Ba5Nb4O15(0001)/Sr3SiO5(110) heterojunction by ML-r2SCAN+rVV10 with HSE06 band edges -> band offset VBM(film) − VBM(substrate) -1.51 eV
Ca2Sn(100)/ZnSe(110) heterojunction by ML-r2SCAN+rVV10 with HSE06 band edges -> band offset VBM(film) − VBM(substrate) 1.82 eV
CaF2(111)/InP(111)B heterojunction, fit 2 by ML-r2SCAN+rVV10 with HSE06 band edges -> band offset VBM(film) − VBM(substrate) -5.04 eV
monoclinic Al2O3(100)/BP(110) heterojunction by ML-r2SCAN+rVV10 with HSE06 band edges -> band offset VBM(film) − VBM(substrate) -2.06 eV
MoSe2(0001)/CaWO4(112) heterojunction, fit 2 by ML-r2SCAN+rVV10 with HSE06 band edges -> band offset VBM(film) − VBM(substrate) 3.09 eV
SnS2(0001)/CaSe(100) heterojunction by ML-r2SCAN+rVV10 with HSE06 band edges -> band offset VBM(film) − VBM(substrate) -1.88 eV
Ibam SiSe2(010) on I-42d ZnSnAs2(110) by ML-r2SCAN+rVV10 with HSE06 band edges -> band offset VBM(film) − VBM(substrate) -1.31 eV
BaS(100)/hexagonal CdSe(11-20) heterojunction by ML-r2SCAN+rVV10 with HSE06 band edges -> band offset VBM(film) − VBM(substrate) -0.49 eV
Fm-3m K2PdCl6(111) on I4/mmm Ba2HfS4(110) by ML-r2SCAN+rVV10 with HSE06 band edges -> band offset VBM(film) − VBM(substrate) -1.43 eV
P42/nmc HfO2(100) on P4/mmm K2PdCl4(201) by ML-r2SCAN+rVV10 with HSE06 band edges -> band offset VBM(film) − VBM(substrate) 0.19 eV
Fm-3m LiCl(100) on P21/c Ca3WO6(010) by ML-r2SCAN+rVV10 with HSE06 band edges -> band offset VBM(film) − VBM(substrate) -0.56 eV
R-3m Ba2NF(0001) on Fm-3m Li2S(111) by ML-r2SCAN+rVV10 with HSE06 band edges -> band offset VBM(film) − VBM(substrate) 1.87 eV
ZrSe3(001)/Si(100) heterojunction by ML-r2SCAN+rVV10 with HSE06 band edges -> band offset VBM(film) − VBM(substrate) -0.08 eV
Ca3WO6(10-1)/ZnIn2Te4(100) heterojunction by ML-r2SCAN+rVV10 with HSE06 band edges -> band offset VBM(film) − VBM(substrate) -2.75 eV
LaOCl(001)/SrTiO3(110) heterojunction, fit 4 by ML-r2SCAN+rVV10 with HSE06 band edges -> band offset VBM(film) − VBM(substrate) -0.50 eV
BaMg2Bi2(0001)/TiO2(101) (P42/mnm) heterojunction by ML-r2SCAN+rVV10 with HSE06 band edges -> band offset VBM(film) − VBM(substrate) 3.34 eV
SiB3(110)/TbN(100) heterojunction by ML-r2SCAN+rVV10 with HSE06 band edges (remark: 4f levels left out) -> band offset VBM(film) − VBM(substrate) 0.03 eV
BiOBr(001)/NaF(100) heterojunction by ML-r2SCAN+rVV10 with HSE06 band edges -> band offset VBM(film) − VBM(substrate) 0.70 eV
P21/c La2Si2O7(001) on I4/mmm Ba2ZrS4(001) by ML-r2SCAN+rVV10 with HSE06 band edges -> band offset VBM(film) − VBM(substrate) -1.99 eV
PtP2(110)/InVO4(011) heterojunction by ML-r2SCAN+rVV10 with HSE06 band edges -> band offset VBM(film) − VBM(substrate) 2.51 eV
Pm-3m SrZrO3(100) on F-43m HfPdSn(100) by ML-r2SCAN+rVV10 with HSE06 band edges -> band offset VBM(film) − VBM(substrate) -3.26 eV
Ca3Ti2O7(100)/monoclinic HfZrO4(001) [ferroelectric hafnia (100)] heterojunction by ML-r2SCAN+rVV10 with HSE06 band edges -> band offset VBM(film) − VBM(substrate) 0.24 eV
rhombohedral Al2O3(01-12)/MgO(100) heterojunction by ML-r2SCAN+rVV10 with HSE06 band edges -> band offset VBM(film) − VBM(substrate) -0.21 eV
MnTiO3(01-12)/Cr2O3(0001) heterojunction by ML-r2SCAN+rVV10 with HSE06 band edges -> band offset VBM(film) − VBM(substrate) 0.65 eV
ZnGa2O4(100)/BaF2(110) heterojunction by ML-r2SCAN+rVV10 with HSE06 band edges -> band offset VBM(film) − VBM(substrate) 1.52 eV
CaZn2As2(0001)/RbHoSe2(10-14) heterojunction by ML-r2SCAN+rVV10 with HSE06 band edges (remark: 4f levels left out) -> band offset VBM(film) − VBM(substrate) 1.34 eV
hexagonal GaN(0001)A/Ca4As2O(001) heterojunction by ML-r2SCAN+rVV10 with HSE06 band edges -> band offset VBM(film) − VBM(substrate) -1.56 eV
Fm-3m CaO(100) on Pnna BiTaO4(010) by ML-r2SCAN+rVV10 with HSE06 band edges -> band offset VBM(film) − VBM(substrate) 0.41 eV
CuBSe2(101)/Cu2ZnSnS4(100) heterojunction by ML-r2SCAN+rVV10 with HSE06 band edges -> band offset VBM(film) − VBM(substrate) 0.24 eV
AlP(110)/SnO2(101) heterojunction by ML-r2SCAN+rVV10 with HSE06 band edges -> band offset VBM(film) − VBM(substrate) 2.01 eV
R-3m Ba3P2O8(0001) on Fd-3m Si(100), fit 3 by ML-r2SCAN+rVV10 with HSE06 band edges -> band offset VBM(film) − VBM(substrate) -1.54 eV
Im-3 IrP3(100) on Fm-3m SrO(100) by ML-r2SCAN+rVV10 with HSE06 band edges -> band offset VBM(film) − VBM(substrate) 2.55 eV